Estimates for ideal, clean interfaces

Pd (100) [Fm3̄m] with a Mo₅Ge₃ (100) [I4/mcm] overlayer
functional: surrogate r2SCAN+rVV10
interface separation energy: 3.62 J m⁻²

TaS₂ (0001) [P6₃/mmc] with a NbSi₂ (0001) [P6₂22] overlayer
functional: surrogate r2SCAN+rVV10
interface separation energy: 1.45 J m⁻²